Machine-learning estimates, not calculations

[surrogate r2SCAN+rVV10] hexagonal La(0001) with a cubic LaMg₂(111) overlayer: interface separation energy = 1.78 J/m^2
[surrogate r2SCAN+rVV10] Fddd RuGa2(010) on Pa-3 PtAs2(110): interface separation energy = 2.39 J/m^2
[surrogate r2SCAN+rVV10] β-Co(110) with a trigonal Ti₆O(101̄0) overlayer: interface separation energy = 5.54 J/m^2
[surrogate r2SCAN+rVV10] Sb(0001) on LiGaO2(100) (β-NaFeO2 structure) (remark: this method failed a lab check: a work of adhesion's change between two substrates): work of interfacial separation per unit area = 0.73 J/m^2
[surrogate r2SCAN+rVV10] orthorhombic V₆Si₅(011) with a cubic HfW₂(110) overlayer: interface separation energy = 4.65 J/m^2
[surrogate r2SCAN+rVV10] P4/mbm Mo3B2(201) on I-42m Cu2ZnGeS4(110) (remark: this method failed a lab check: work of separation): interface separation energy = 1.81 J/m^2
[surrogate r2SCAN+rVV10] trigonal La₂O₂S(0001) with an orthorhombic SrCaSn(100) overlayer: interface separation energy = 0.66 J/m^2
[surrogate r2SCAN+rVV10] trigonal Te(101̄0) with a monoclinic Co₂Al₉(001) overlayer (remark: this method failed a lab check: work of separation): interface separation energy = 1.3 J/m^2